Machine-learning estimates, not calculations

m-hafnium(IV) oxide, Be-In pair (BeHf–InHf) by surrogate HSE06 (remark: shallow levels aren't counted) => transition level above valence band (+1/0) 0.64 eV
quartz (silicon(IV) oxide) [P3₂21], Na-O pair (Na_Si–Oᵢ) by ML-estimated HSE06 (remark: shallow levels aren't counted) => transition level above valence band (-3/-4) 6.67 eV
wurtzite ZnO [P63mc], Cu on Zn's site next to interstitial Mn by ML-estimated HSE06 (remark: shallow levels aren't counted) => transition level above valence band (+1/0) 1.96 eV
diamond cubic elemental silicon [Fd-3m], Be-Cr pair (Beᵢ–Crᵢ) by ML-HSE06 (remark: shallow levels aren't counted) => transition level above valence band (+2/+1) 0.01 eV